Machine-learning estimates, not calculations

We ran surrogate r²SCAN+rVV10 on tetragonal Pd<sub>4</sub>S(100) on tetragonal PdHg(101) and found that its work of interfacial separation is 2.75 J/m^2.
When orthorhombic GdAlO<sub>3</sub>(001) on cubic Rb<sub>3</sub>AuO(110) is calculated with surrogate r²SCAN+rVV10, the work of interfacial separation is 0.56 J/m^2.
When Pm-3n V3Ge(110) on Pm-3m TmAu(110) is calculated with surrogate r²SCAN+rVV10, the work of interfacial separation is 3.37 J/m^2.
We ran surrogate r²SCAN+rVV10 on trigonal Ti<sub>6</sub>O(10-10) on cubic Cu<sub>3</sub>Au(111) and found that its work of interfacial separation is 3.45 J/m^2.
When face-centered cubic Rh(111) on pyrochlore Bi<sub>2</sub>Ir<sub>2</sub>O<sub>7</sub>(111) is calculated with surrogate r²SCAN+rVV10, the work of interfacial separation is 2.94 J/m^2.
We ran surrogate r²SCAN+rVV10 on cubic Ir(111) on ζ-Fe2N-type V<sub>2</sub>C(110) and found that its work of interfacial separation is 6.02 J/m^2.
We ran surrogate r²SCAN+rVV10 on Pnma Ni3B(010) on Pm-3m ZrRu(100) and found that its work of interfacial separation is 5.22 J/m^2.
We ran surrogate r²SCAN+rVV10 on hexagonal Ru(0001) on tetragonal Hf<sub>3</sub>Si<sub>2</sub>(110) and found that its work of interfacial separation is 5.27 J/m^2.
When monoclinic MoO<sub>2</sub>(100) on cubic LiBr(110) is calculated with surrogate r²SCAN+rVV10 (remark: this method failed a lab check: work of separation), the work of interfacial separation is 0.63 J/m^2.
When cubic HfN(100) on tetragonal Ba<sub>2</sub>Nb<sub>5</sub>O<sub>9</sub>(001) is calculated with surrogate r²SCAN+rVV10, the work of interfacial separation is 1.71 J/m^2.
We ran surrogate r²SCAN+rVV10 on P4/nmm TaMoN(001) on Fm-3m BaF2(111) (remark: this method failed a lab check: work of separation) and found that its work of interfacial separation is 0.87 J/m^2.
We ran surrogate r²SCAN+rVV10 on rhombohedral CuAlO<sub>2</sub>(01-12) on orthorhombic SrSnO<sub>3</sub>(010) and found that its work of interfacial separation is 2 J/m^2.
When face-centered cubic Au(111) on tetragonal ZnGeP<sub>2</sub>(110) is calculated with surrogate r²SCAN+rVV10 (remark: this method failed a lab check: work of separation), the work of interfacial separation is 1.61 J/m^2.
When rhombohedral CaPtF<sub>6</sub>(01-12) on rhombohedral Ba<sub>3</sub>As<sub>2</sub>O<sub>8</sub>(0001) is calculated with surrogate r²SCAN+rVV10, the work of interfacial separation is 0.35 J/m^2.
When cubic Rb<sub>2</sub>Se(111) on orthorhombic SiSe<sub>2</sub>(100) is calculated with surrogate r²SCAN+rVV10, the work of interfacial separation is 0.18 J/m^2.
We ran surrogate r²SCAN+rVV10 on orthorhombic Cu<sub>3</sub>Ge(001) on monoclinic Co<sub>2</sub>Al<sub>9</sub>(101) and found that its work of interfacial separation is 2.7 J/m^2.